amorphous Al89Si11 oxynitride with 9% N by an ML model of a learned potential => ρ_mass 2.9 g/cm^3
osmium (0001)–lithium chloride (001) interface by ML-r2SCAN+rVV10 with HSE06 band edges => electron Schottky barrier 4.3 eV
CdSe/CdS0.25Te0.75 on CdTe(001) by ML-HSE06 + spin-orbit coupling (remark: this method failed a lab check) => valence band offset Ev(first layer) − Ev(second layer) -0.3 eV
tantalum (110)–α-silicon nitride-structured silicon nitride (10−10) interface by ML-r2SCAN+rVV10 with HSE06 band edges => electron Schottky barrier 3.4 eV
monoclinic GeOSe (Cc) by ML-r2SCAN+rVV10 => rigidity modulus 15 GPa
triclinic C13H9FO3 (P-1) by ML-DFT-r2SCAN => hole effective mass 9 m_e
CdSbSe2Cl (C2/m), (101) surface by ML-r2SCAN+rVV10 => specific surface energy 0.3 J m-2
BeIn on amorphous ZrO2 with 7 O/nm² between them by ML-DFT-r2SCAN (remark: a learned potential made the glass; this method failed a lab check) => effective workfunction Φ_eff 3.9 eV